Surrogate-model predictions

ML-r²SCAN+rVV10 predicts that ErMg (110) on top of rubidium hexachlorotellurate (100) (remark: this method failed a lab check: work of separation) has a work of separation per unit area of 1.07 J/m2.
ML-r²SCAN+rVV10 predicts that Fm-3m HfO2(111) on Pbcm TlF(001) has a work of separation per unit area of 0.4 J/m2.
ML-r²SCAN+rVV10 predicts that Pd13Te3 (111) on top of AlTi4N3 (0001) has a work of separation per unit area of 4.34 J/m2.
ML-r²SCAN+rVV10 gives PtTe (0001) on top of Nb2Se3 (10-1) a work of separation per unit area of 0.44 J/m2.
ML-r²SCAN+rVV10 gives aluminum (001)/nickel monosilicide (111) (remark: this method has passed no lab check, and failed one on pairs that react) an interface separation energy of 2.73 J/m2.
ML-r²SCAN+rVV10 predicts that Hf5Te4 (110) on top of HgCdO2 (100) (remark: this method failed a lab check: work of separation) has a work of separation per unit area of 1.66 J/m2.
ML-r²SCAN+rVV10 predicts that yttrium monosilicide (001) on top of dicobalt boride (110) has a work of separation per unit area of 3.46 J/m2.
ML-r²SCAN+rVV10 gives MgO2H2 (0001) on top of gadolinium aluminate (110) a work of separation per unit area of 1.4 J/m2.
ML-r²SCAN+rVV10 gives Pm-3m ScRh3(111) on Pm-3m FeCo(110) a work of separation per unit area of 4.11 J/m2.
ML-r²SCAN+rVV10 predicts that Ca3PN (110) on top of silver hexafluoroantimonate (110) has a work of separation per unit area of 2.2 J/m2.
ML-r²SCAN+rVV10 gives Cu3Sn (001) on top of thallium iodide (010) (remark: this method failed a lab check: work of separation) a work of separation per unit area of 0.48 J/m2.
ML-r²SCAN+rVV10 gives Cu3Au (111)/TiSi-ended pentatitanium trisilicide (10−11) (remark: this method has passed no lab check, and failed one on pairs that react) an interface separation energy of 3.15 J/m2.